README: all listed values are machine-learned estimates of what the stated method would give and should not be cited as calculations or measurements. Some random noise has been added.

Method: ML-estimated HSE06; property: binding energy (energy released when two neutral defects form a neutral pair); structure: a complex of the F_i defect and a single Si atom replacing F at nearest-neighbour separation in CaF2 (Fm-3m); value: about 3.8 eV.
Modelling Mo at a site normally held by W and an adsorbed Cu atom on neighbouring sites in monolayer WSe2 with ML-estimated HSE06, one finds that the binding energy (energy released when two neutral defects form a neutral pair) is about 1.4 eV.
Property: binding energy (neutral pair relative to its separate neutral parts, positive if bound); system: the Cr_Zn substitutional defect in the first coordination shell of the Mg-on-Zn substitution in ZnS; ML-estimated HSE06 value: 1.2 eV.
Result for the nearest-neighbour pair of Ga on the Zr sublattice and the Na-on-Zr substitution in ZrO2 (P21/c), ML-estimated HSE06 level, association energy (energy released on pairing, with all species neutral): -1.0 eV.
For Sr occupying one Be site and Na at an interstitial site side by side in BeO (remark: all defects neutral), the ML-estimated HSE06 defect-defect binding energy is about 1.0 eV.
Property: neutral-pair binding energy (positive when the pair is more stable than its separate neutral parts); system: 4H-SiC with Cl occupying one C site sitting right next to P substituting for C; ML-estimated HSE06 value: 0.74 eV.
The entry for a defect pair in hafnon, HfSiO4 with one Fe atom in an interstitial position next to Se occupying one O site records the ML-estimated HSE06 binding energy (drop in energy from two distant neutral defects to one neutral pair) as 0.5 eV.
We consider the 1NN complex of Nb occupying one B site with Se substituting for As in zinc-blende BAs, for which the ML-estimated HSE06 pairing energy (isolated neutral defects minus neutral pair, positive if bound) is 1.08 eV.
This section concerns the 1NN complex of the Si_W substitutional defect with Ni occupying one W site in bulk 2H-WS2, whose neutral complex binding energy in ML-estimated HSE06 is about 1.1 eV.
For the first-neighbour pair formed by one Se atom in place of a host O atom and F substituting for O in α-Al2O3, the pair binding strength (energy by which the neutral pair lies below its separate neutral constituents) at the ML-estimated HSE06 level of theory is 0.5 eV.
Next is the La-on-Y substitution as a nearest neighbour of a vacancy left by a missing Y atom in bixbyite Y2O3, where ML-estimated HSE06 puts the neutral-pair binding energy (positive when the pair is more stable than its separate neutral parts) at 0.13 eV.
For a pair of adjacent defects in α-quartz SiO2 comprising an interstitial Fe atom and an interstitial Pt atom (remark: all defects neutral), the ML-estimated HSE06 pairwise binding energy is about 1.95 eV.
